Surrogate-model predictions

Q: What does surrogate HSE06 hybrid DFT give for a hafnium–calcium defect pair (HfSi–CaSi) in beta-silicon nitride [P63/m, No. 176] (remark: shallow levels aren't counted)?
A: The acceptor ionization energy (-1/0) is 1.45 eV.

Task: estimate the ML-predicted r2SCAN meta-GGA result for vacancy-assisted diffusion of substitutional aluminum on silicon sites in fluorite-type nickel disilicide [Fm-3m, No. 225].
Answer: migration barrier 1.75 eV

Task: estimate the ML-predicted r2SCAN meta-GGA result for Ta migration by the interstitial mechanism in La2O3 [P-3m1] (hexagonal, charge +2).
Answer: migration barrier 1.67 eV

Task: estimate the ML-predicted HSE06 hybrid DFT result for a vacancy–indium defect pair (VSi–InGe) in zinc-blende SiGe [F-43m, No. 216] (modeled as an ordered alloy) (remark: shallow levels aren't counted).
Answer: ε(0/+1) − E_v 0.09 eV

Task: estimate the surrogate HSE06 hybrid DFT result for a zirconium–fluorine defect pair (ZrZn–FO) in zinc oxide (ZnO).
Answer: binding energy E_b for (F_{O}-Zr_{Zn}) (q = +1) formed from F_{O} (q = +1) + Zr_{Zn} (q = +2) + 2 e⁻ (> 0 is attractive) -0.73 eV

Task: estimate the surrogate HSE06 hybrid DFT result for C on O's site next to interstitial Li in alpha-quartz SiO2 [P3221] (remark: shallow levels aren't counted).
Answer: ε(+1/+2) − E_v 1.26 eV

Q: What does ML-estimated HSE06 hybrid DFT give for Br on Te's site next to Y on Zn's site in ZnTe [F-43m]?
A: The binding energy E_b for (Br_{Te}-Y_{Zn}) (q = +2) formed from Br_{Te} (q = +1) + Y_{Zn} (q = +1) (> 0 is attractive) is -0.03 eV.

Task: estimate the ML-HSE06 hybrid DFT result for a silicon–platinum defect pair (Si_{i}–Pt_{Si}) in silicon (Si) (remark: shallow levels aren't counted).
Answer: acceptor ionization energy (-1/0) 0.93 eV

Task: estimate the ML-estimated HSE06 hybrid DFT result for Zr on Ga's site next to interstitial Cu in β-Ga2O3 [C2/m] (remark: shallow levels aren't counted).
Answer: ε(+2/+3) − E_v 1.46 eV

Q: What does ML-estimated r2SCAN meta-GGA give for interstitial lanthanum diffusion in bixbyite scandium oxide [Ia-3, No. 206] (+3 charge state)?
A: The migration barrier is 2.41 eV.

Q: What does surrogate HSE06 hybrid DFT give for a vacancy–carbon defect pair (VO–CBe) in alpha-beryllium oxide (remark: shallow levels aren't counted)?
A: The ε(-2/-1) − E_v is 6.88 eV.

Task: estimate the ML-estimated r2SCAN meta-GGA result for Se migration by the interstitial mechanism in SrTiO3 [I4/mcm] (tetragonal, charge -2).
Answer: migration barrier 1.46 eV

Q: What does surrogate HSE06 hybrid DFT give for Ag on Al's site next to Mg on Al's site in alpha-Al2O3 [R-3c]?
A: The binding energy E_b for (Ag_{Al}-Mg_{Al}) (q = -3) formed from Ag_{Al} (q = -2) + Mg_{Al} (q = -1) (> 0 is attractive) is -0.84 eV.

Q: What does estimated HSE06 hybrid DFT give for Hf on Ga's site next to Li on Ga's site in wurtzite GaN [P63mc]?
A: The binding energy E_b for (Hf_{Ga}-Li_{Ga}) (q = +1) formed from Hf_{Ga} (q = +1) + Li_{Ga} (q = 0) (> 0 is attractive) is 0.29 eV.

Q: What does ML-predicted HSE06 hybrid DFT give for a beryllium–selenium defect pair (Be_{i}–Se_{P}) in indium phosphide (InP)?
A: The binding energy E_b for (Se_{P}-Be_{i}) (q = +3) formed from Se_{P} (q = +1) + Be_{i} (q = +2) (> 0 is attractive) is -0.86 eV.

Task: estimate the surrogate HSE06 hybrid DFT result for a nitrogen–chromium defect pair (N_{i}–Cr_{i}) in m-hafnium oxide.
Answer: binding energy E_b for (Cr_{i}-N_{i}) (q = 0) formed from Cr_{i} (q = +1) + N_{i} (q = -1) (> 0 is attractive) 1.31 eV

Q: What does ML-predicted HSE06 hybrid DFT give for a nitrogen–iron defect pair (N_{i}–Fe_{Al}) in aluminum nitride (AlN) (remark: shallow levels aren't counted)?
A: The ε(0/+1) − E_v is 1.72 eV.

Q: What does ML-predicted HSE06 hybrid DFT give for Cl on C's site next to interstitial K in 3C-SiC [F-43m] (remark: shallow levels aren't counted)?
A: The ε(+1/+2) − E_v is 2.05 eV.

Q: What does estimated HSE06 hybrid DFT give for a manganese–tungsten defect pair (Mn_{i}–W_{In}) in bixbyite indium oxide (remark: shallow levels aren't counted)?
A: The ε(+2/+3) − E_v is 2.2 eV.

Q: What does ML-predicted HSE06 hybrid DFT give for a lithium–gallium defect pair (LiZr–GaZr) in HZO (HfZrO4) [Pc, No. 7] (modeled as an ordered alloy)?
A: The binding energy E_b for Fermi level in the middle of the gap (> 0 is attractive) is -0.18 eV.

Q: What does estimated HSE06 hybrid DFT give for a cobalt–tantalum defect pair (Co_{i}–Ta_{Zr}) in monoclinic zirconia (remark: shallow levels aren't counted)?
A: The ε(-2/-1) − E_v is 5.13 eV.

Q: What does ML-predicted HSE06 hybrid DFT give for interstitial iron diffusion in germanium (Ge) (+2 charge state)?
A: The migration barrier is 0.5 eV.

Q: What does estimated HSE06 hybrid DFT give for a hafnium–gallium defect pair (HfCe–GaCe) in cubic ceria?
A: The binding energy E_b for Fermi level in the middle of the gap (> 0 is attractive) is 0.28 eV.

Q: What does ML-predicted r2SCAN meta-GGA give for Pd migration by the interstitial mechanism in LaAlO3 [R-3c] (rhombohedral, charge +1)?
A: The migration barrier is 1.73 eV.

Q: What does estimated HSE06 hybrid DFT give for Ga on N's site next to In on B's site in h-BN [P63/mmc]?
A: The binding energy E_b for (Ga_{N}-In_{B}) (q = -2) formed from Ga_{N} (q = -2) + In_{B} (q = 0) (> 0 is attractive) is 1.51 eV.

Q: What does estimated HSE06 hybrid DFT give for a potassium–vacancy defect pair (K_{i}–v_{Zn}) in IGZO (InGaZnO4) [P2/m, No. 10] (modeled as an ordered alloy)?
A: The binding energy E_b for Fermi level at the conduction band minimum (> 0 is attractive) is 2.01 eV.

Task: estimate the ML-predicted HSE06 hybrid DFT result for a beryllium–nitrogen defect pair (Be_{i}–N_{Si}) in sinoite (disilicon dinitride oxide) (remark: shallow levels aren't counted).
Answer: ε(-3/-2) − E_v 5.93 eV

Task: estimate the estimated HSE06 hybrid DFT result for As on O's site next to a vacancy of O in MgO [Fm-3m] (remark: shallow levels aren't counted).
Answer: ε(+2/+3) − E_v 1.35 eV

Q: What does ML-predicted HSE06 hybrid DFT give for a manganese–cobalt defect pair (Mn_{i}–Co_{i}) in aluminum arsenide (AlAs)?
A: The binding energy E_b for (Co_{i}-Mn_{i}) (q = +2) formed from Co_{i} (q = +1) + Mn_{i} (q = +1) (> 0 is attractive) is -0.06 eV.

Task: estimate the surrogate HSE06 hybrid DFT result for interstitial hafnium diffusion in zinc selenide (ZnSe) (+4 charge state).
Answer: migration barrier 1.81 eV

Task: estimate the ML-predicted HSE06 hybrid DFT result for a nitrogen–barium defect pair (NO–BaGe) in hexagonal germanium dioxide.
Answer: binding energy E_b for neutral defects (> 0 is attractive) 2.3 eV

Q: What does estimated HSE06 hybrid DFT give for interstitial palladium diffusion in fluorite-type calcium fluoride [Fm-3m, No. 225] (+1 charge state)?
A: The migration barrier is 1.5 eV.